- rhombohedral CdCr4Cu2S8 [R-3m]: ML-HSE06 hybrid DFT electronic contribution to the dielectric constant 8.8
- (010)-oriented monoclinic BiKO2 surface [C2/c]: ML-r2SCAN+rVV10 surface energy per unit area 0.31 J m⁻²
- tetragonal Cd3CuMg8S16Zn4 [I-4m2]: ML-r2SCANh estimated bandgap 1.13 eV
- hexagonal AuZnZr [P6_3/mmc]: ML-r2SCAN meta-GGA ωp 4.93 eV
- 1T-TaSe2/monolayer molybdenum ditelluride: ML-r2SCAN+rVV10 unrelaxed work of separation W_sep 0.33 J m⁻²
- orthorhombic Au18Ca6In4RhSi [Immm]: ML-r2SCAN meta-GGA ωp 3.77 eV
- (11-1)-oriented monoclinic In3S6Sc surface [P2_1/m]: ML-r2SCAN+D4 ionisation energy 6.36 eV
- a-SiO2/a-HfO2 (oxide layer: 75% Li + 25% Ge): ML-r2SCAN meta-GGA (remark: a learned potential made the glass; this method failed a lab check; the HfO2 is largely crystalline) Vth change -0.713 V
- Tl5PO5 [Pbcm]: ML-r2SCAN meta-GGA Tr(κL)/3 of the isotopically pure material at 300 K (BTE, r2SCAN functional) 0.48 W/m-K
- amorphous Si-Ni-H (31 at.% Ni and 24 at.% H, balance Si, ρ = 2.415 g/cm³): ML-r2SCAN+rVV10 (remark: a learned potential made the glass) energy of formation from the elements 0.01 eV atom⁻¹
- Ca3Zn2O5 [Cmcm]: ML-r2SCAN meta-GGA estimated bandgap 2.41 eV
- pyrochlore O7Ru2Sm2: ML-HSE06 hybrid DFT (remark: 4f levels left out) estimated bandgap 1.54 eV